ML estimates for possibly hypothetical materials:

CsGdS2 (R-3m), (0001) face, from the bulk band edges by ML-DFT-HSE06 → ionization energy 2.21 eV
Sr3Al6Bi2S15 (P1), (010) surface, from the bulk band edges by ML-r²SCAN+rVV10 → ionization energy 6.24 eV
H6IrKMg (P-1), (0 1 0) face, from the bulk band edges by ML-DFT-HSE06 → ionization energy 5.99 eV
Ca2O4Pd (P4/ncc), (0 0 1) face, from the bulk band edges by ML-DFT-HSE06 → ionization energy 5.05 eV
Ba4CdF10 (I4/m), (1 2 1) face, from the bulk band edges by ML-DFT-HSE06 → ionization energy 8.58 eV
La2Li3NdP4S18Sb2 (P-1), (1 0 1) face, from the bulk band edges by ML-DFT-HSE06 (remark: 4f levels left out) → ionization energy 6.40 eV
K2AlP2 (Cmcm), (110) surface, from the bulk band edges by ML-DFT-HSE06 → ionization energy 2.43 eV
GaHf2O8Ta (R3m), (11-20) face, from the bulk band edges by ML-DFT-HSE06 → ionization energy 8.31 eV
RbBi2VO6 (Cc), (101) surface, from the bulk band edges by ML-r²SCAN+rVV10 → ionization energy 5.90 eV
Pb3S4 (P42/mbc), (100) surface, from the bulk band edges by ML-DFT-HSE06 → ionization energy 5.47 eV
Ge5Na2O2Se4 (P1), (1 -3 1) face, from the bulk band edges by ML-DFT-r2SCAN → ionization energy 4.89 eV
BiO2 (C2/c), (1 0 0) face, from the bulk band edges by ML-DFT-r2SCAN → ionization energy 5.78 eV
CrLa4O13Zn2Zr2 (F-43m), (1 0 0) face, from the bulk band edges by ML-DFT-HSE06 → ionization energy 3.25 eV
Ni4O8ScTi (P-1), (0 1 1) face, from the bulk band edges by ML-DFT-HSE06 → ionization energy 6.14 eV
F8In2Se6Sr7 (C2/m), (0 1 0) face, from the bulk band edges by ML-DFT-r2SCAN → ionization energy 4.58 eV
O3SrTi (Amm2), (0 1 0) face, from the bulk band edges by ML-DFT-HSE06 → ionization energy 7.10 eV
BaCdFP (P4/nmm), (1 1 2) face, from the bulk band edges by ML-DFT-HSE06 → ionization energy 3.97 eV
MoNi3O6 (R-3), (21-34) face, from the bulk band edges by ML-DFT-HSE06 → ionization energy 7.04 eV
K2AgBi (Cmcm), (150) surface, from the bulk band edges by ML-r²SCAN+rVV10 → ionization energy 2.91 eV
LaS4SiTl (P-1), (1 1 4) face, from the bulk band edges by ML-r²SCAN+rVV10 → ionization energy 5.97 eV
AgGaP4Si2 (I-42m), (0 0 1) face, from the bulk band edges by ML-r²SCAN+rVV10 → ionization energy 4.88 eV
KLiNpTe3 (P21/m), (001) surface, from the bulk band edges by ML-DFT-HSE06 → ionization energy 4.40 eV
ordered LiMg0.5Hg0.5P (I-42d), (1 1 0) face, from the bulk band edges by ML-DFT-r2SCAN → ionization energy 4.55 eV
In2K2Pt3Se7Sr3 (P-1), (1 -1 0) face, from the bulk band edges by ML-DFT-HSE06 → ionization energy 4.42 eV